Source of all values: a machine-learned model estimating the named method's output, not calculations or measurements. Some random noise has been added.

Using ML-predicted r²SCAN, we find that the segregation energy (minimum dopant energy over interface sites minus its energy within the semiconductor) for an interstitial Au atom at the interface of PtSi on Ge(110) (remark: an idealized interface) is -2.27 eV.
The segregation energy per atom (most stable interface position minus a position inside the semiconductor) that ML-predicted r²SCAN assigns to a substitutional Ga atom placed at the Ni2Ge-on-Ge(110) interface (remark: an idealized interface) is -0.4 eV.
Here the interface segregation energy (referenced to the dopant inside the semiconductor, negative if the best interface site attracts it) for an extra Zn atom between lattice sites where amorphous Sc0.9Al0.1O1.5 meets Si(100) (remark: an idealized interface; a learned potential made the glass) is given by ML-predicted r²SCAN as -2.15 eV.
For one Al atom in place of a host Si atom at the interface of Ni (fcc) on SiGe(110) (remark: an idealized interface), the segregation energy per atom (most stable interface position minus a position inside the semiconductor) at the ML-predicted r²SCAN level of theory is -0.7 eV.
